Estimates for ideal, clean interfaces

At the estimated r2SCAN+rVV10 level, orthorhombic rubidium trisulfide (010) grown on cubic barium oxide (100) shows a work of separation of 0.38 J/m². At the estimated r2SCAN+rVV10 level, the CuPd(110)/zinc aluminate (001) interface (remark: this method failed a lab check: a work of adhesion's change between two substrates) shows a work of separation of 1.32 J/m². At the estimated r2SCAN+rVV10 level, orthorhombic Cu$_2$SnTe$_3$(010) grown on monoclinic zirconium triselenide (001) (remark: this method failed a lab check: work of separation) shows a work of separation of 0.23 J/m². At the estimated r2SCAN+rVV10 level, P6/mmm YbSi2(11-20) on Pbam Ru5Si3(010) shows a work of separation of 3.63 J/m². According to estimated r2SCAN+rVV10, cubic YPd$_3$(111) grown on cubic trivanadium silicide (111) has a work of separation of 3.31 J/m². According to estimated r2SCAN+rVV10, Cmcm CrB(010) on Pa-3 PtAs2(100) (remark: this method failed a lab check: work of separation) has a work of separation of 3.02 J/m². At the estimated r2SCAN+rVV10 level, cubic boron nitride (100) grown on cubic strontium chloride (111) shows a work of separation of 0.27 J/m². At the estimated r2SCAN+rVV10 level, Ru(0001) on N-ended Ta2N(11−21) (ε-Fe2N structure) (remark: this method has passed no lab check, and failed one on pairs that react) shows a work of separation of 3.67 J/m². At the estimated r2SCAN+rVV10 level, rhombohedral nickel(II) sulfide (11$\bar{2}$0) grown on hexagonal molybdenum diselenide (0001) (remark: this method failed a lab check: work of separation) shows a work of separation of 0.39 J/m². At the estimated r2SCAN+rVV10 level, the aluminum(111)/hafnium monosilicide (111) interface (remark: this method has passed no lab check, and failed one on pairs that react) shows a work of separation of 2.25 J/m². At the estimated r2SCAN+rVV10 level, hexagonal tantalum diboride (10$\bar{1}$2) grown on rutile iridium oxide (110) shows a work of separation of 4.34 J/m². At the estimated r2SCAN+rVV10 level, rhombohedral PdCoO$_2$(01$\bar{1}$5) grown on hexagonal palladium monotelluride (10$\bar{1}$0) shows a work of separation of 1.66 J/m². According to estimated r2SCAN+rVV10, cubic ruthenium aluminide (100) grown on fcc rhodium(100) has a work of separation of 4.88 J/m². At the estimated r2SCAN+rVV10 level, cubic Laves phase YPt$_2$(111) grown on ε-ZnO$_2$H$_2$(010) (remark: this method failed a lab check: work of separation) shows a work of separation of 2.37 J/m². At the estimated r2SCAN+rVV10 level, cubic MgRh$_2$O$_4$(100) grown on tetragonal lanthanum oxybromide (001) shows a work of separation of 1.13 J/m². According to estimated r2SCAN+rVV10, Fm-3m LaSb(100) on F-43m YNiSb(110) (remark: this method failed a lab check: work of separation) has a work of separation of 1.32 J/m².